Surrogate-model predictions

I222 Ag2BaSnSe4(010) on Fm-3m Be2C(111) by ML-predicted r2SCAN+rVV10 => work of interfacial separation 0.38 J/m²
trigonal HfTe₂(0001) on top of InSe(0001) [P6̄m2] by ML-predicted r2SCAN+rVV10 (remark: this method failed a lab check: work of separation) => work of interfacial separation 0.27 J/m²
tetragonal TiAl(110) on top of hexagonal MoN(101̄0) by ML-predicted r2SCAN+rVV10 => work of interfacial separation 4.09 J/m²
I41/amd Mo2N(100) on Pnma ZrPtGe(001) by ML-predicted r2SCAN+rVV10 => work of interfacial separation 3.38 J/m²
Cu(001)–rock salt-structured KCl(001) interface by ML-predicted r2SCAN+rVV10 (remark: this method failed a lab check: a work of adhesion's change between two substrates) => work of separation (WoS) 0.4 J/m²
tetragonal TiAlN₂(001) [rock salt (100)] on top of orthorhombic RuB₂(110) by ML-predicted r2SCAN+rVV10 => work of interfacial separation 2.81 J/m²
Fd-3m PrMg2(100) on Fm-3m BaS(100) by ML-predicted r2SCAN+rVV10 (remark: this method failed a lab check: work of separation) => work of interfacial separation 0.91 J/m²
Pm-3m HoTl(100) on Pm-3m LaPd3(100) by ML-predicted r2SCAN+rVV10 => work of interfacial separation 3.64 J/m²